- InBi<sub>2</sub>LiS<sub>4</sub>(110) surface in Pmn2<sub>1</sub>, #31: ML-r2SCAN meta-GGA ionization potential 5.17 eV
- In8Cu3TeP3Se7 in P-1: ML-vdW-DF3-opt2 heat of formation -0.34 eV per atom